Machine-learning estimates, not calculations

Ge, P(Ge)–S(Ge) complex by ML-estimated DFT-HSE06 => pair binding energy (neutral pair from neutral constituents, energy cost of separating the pair) 0.92 eV
cubic Y₂O₃ (Ia-3, no. 206), F(O)–La(Y) complex by estimated DFT-HSE06 => pair binding energy (F(O)⁻ + La(Y)⁻ -> (F(O)-La(Y))²⁻, energy cost of separating the pair) 0.1 eV
HfZrO4 (Pc), Sb on Hf's site next to interstitial K, an ordered alloy by estimated DFT-HSE06 => pair binding energy (Sb(Hf)⁺ + Kᵢ⁺ -> (Sb(Hf)-Kᵢ)²⁺, energy cost of separating the pair) 0.02 eV
low quartz (SiO₂), Al(Si)–Zn(Si) complex by ML-DFT-HSE06 (remark: shallow levels aren't counted) => (2−/−) level relative to the valence band maximum 2.86 eV